Machine-learning estimates, not calculations

ML-predicted DFT-HSE06 run on monoclinic HfO2, Hf-site Nb neighboring interstitial F finished: binding energy (positive if they attract) (between neutral defects) = 2.83 eV